According to ML-r2SCAN+rVV10, amorphous In67Zn26Sn7 oxide (remark: a learned potential made the glass) has a ΔEf of -1.72 eV/atom. At the ML-DFT-r2SCAN level, amorphous Fe75B14Co11 (remark: a learned potential made the glass) shows a ΔEf of 0.05 eV/atom.